{"formula": "ZnB2O4", "sg": "C2/c", "xc": "ML-DFT (r2SCAN)", "vibrational free energy (100 K) [meV/atom]": 110.7}
{"formula": "orthorhombic Ti2PS10", "sg": "P2_12_12", "xc": "ML-r2SCAN + spin-orbit coupling", "r2SCAN gap with the coupling [eV]": 0.97}
{"formula": "cubic Na8GeP4", "sg": "Fd-3m", "case": "at 300 K", "xc": "ML-DFT (r2SCAN)", "tunnelling percent of conductivity": 22.6}
{"formula": "rhombohedral TlAgTeO4", "sg": "R-3", "xc": "ML-DFT (r2SCAN)", "hole mass (in the ab plane) [m_e]": 4.7}
{"formula": "Cu2AsF6", "sg": "C2/c", "xc": "ML-r2SCAN+U", "reflectance (450 nm) [%]": 7.1}
{"formula": "Sr3Zr2Ga18Si18Rh2", "sg": "P-4m2", "xc": "ML-DFT (r2SCAN)", "reflectance (550 nm) [%]": 57.6}
{"formula": "orthorhombic ordered Mg0.5Zn0.5Br2", "sg": "Pnma", "xc": "ML-r2SCAN+rVV10", "cohesive energy [eV/atom]": 2.87}
{"formula": "monoclinic RbCrP2Se7", "sg": "C2", "xc": "ML-r2SCAN+rVV10", "Curie Weiss temperature [K]": 4}
{"formula": "NdEuGe4Te2AuS5", "sg": "P-1", "xc": "ML-DFT (r2SCAN)", "distance to the next conduction band of its spin [eV]": 0.20}
{"formula": "rhombohedral Bi3Zn2Sb3Se14", "sg": "R-3m", "xc": "ML-DFT (r2SCAN)", "net magnetic moment [μB/atom]": 0.000}
{"formula": "rhombohedral intermetallic In2W5", "sg": "R-3m", "xc": "ML-DFT (r2SCAN)", "reflectance (450 nm) [%]": 54.4}
{"formula": "monoclinic Cu2ZnTeS2", "sg": "C2/m", "xc": "ML-DFT (r2SCAN)", "mean interband ε2 from 800 to 2500 nm": 14.0}